Machine-learning estimates, not calculations

At the ML-predicted r2SCAN+rVV10 level, In(110) [I4/mmm] on Ho2O2Se(01-11) [P-3m1] (remark: this method failed a lab check: work of separation) shows a work per unit area to separate the interface into two free surfaces of 0.71 J m-2.